Estimated by a model fitted to DFT

## P42/mnm MgH2(100) on P63/mmc MoTe2(0001)
ML-predicted r2SCAN+rVV10 results
work of separation W_sep: 0.22 J/m^2

## body-centered tetragonal Pa(110)/α-Ga(001)
ML-predicted r2SCAN+rVV10 results
work of separation W_sep: 2.79 J/m^2

## Pbcn FeAl3Si2(100) on Pmmn RuB2(100)
ML-predicted r2SCAN+rVV10 results
work of separation W_sep: 2.98 J/m^2

## P63/mmc Ru(10-11) on C2/m In2Ge2O7(110)
ML-predicted r2SCAN+rVV10 results
remark: this method failed a lab check: work of separation
work of separation W_sep: 2.02 J/m^2

## Pmmn Cu3Al(001) on P-62m CaAgP(10-10)
ML-predicted r2SCAN+rVV10 results
remark: this method failed a lab check: work of separation
work of separation W_sep: 2.14 J/m^2

## orthorhombic PtGe2(110)/1:2 ordered perovskite Ba3MgNb2O9(01-11)
ML-predicted r2SCAN+rVV10 results
remark: this method failed a lab check: work of separation
work of separation W_sep: 0.99 J/m^2

## cubic SrTl(100)/orthorhombic SrCaSi(001)
ML-predicted r2SCAN+rVV10 results
remark: this method failed a lab check: work of separation
work of separation W_sep: 1.25 J/m^2

## hexagonal TaSi2(10-11)/orthorhombic Y3TaO7(010)
ML-predicted r2SCAN+rVV10 results
remark: this method failed a lab check: work of separation
work of separation W_sep: 1.42 J/m^2

## WC-type ZrTe(10-10)/cubic CeO2(110)
ML-predicted r2SCAN+rVV10 results
remark: this method failed a lab check: work of separation
work of separation W_sep: 0.45 J/m^2

## I41md NbAs(001) on P6/mmm YCu5(0001)
ML-predicted r2SCAN+rVV10 results
work of separation W_sep: 3.37 J/m^2

## hexagonal Mg(10-10)/orthorhombic BiTi8O7(010)
ML-predicted r2SCAN+rVV10 results
work of separation W_sep: 1.17 J/m^2

## face-centered cubic Ac(100)/orthorhombic NiSi(011)
ML-predicted r2SCAN+rVV10 results
work of separation W_sep: 2.76 J/m^2

## Pu2C3-type Y2C3(110)/tetragonal Nb3B2(111)
ML-predicted r2SCAN+rVV10 results
work of separation W_sep: 3.27 J/m^2

## P42/mnm IrO2(110) on P42/nmc HgI2(001)
ML-predicted r2SCAN+rVV10 results
remark: this method failed a lab check: work of separation
work of separation W_sep: 0.76 J/m^2

## hexagonal TiB2(0001)/orthorhombic ZrSi(111)
ML-predicted r2SCAN+rVV10 results
work of separation W_sep: 4.16 J/m^2

## rhombohedral RbSmO2(10-14)/low-pressure Mg3BN3(10-10)
ML-predicted r2SCAN+rVV10 results
work of separation W_sep: 1.07 J/m^2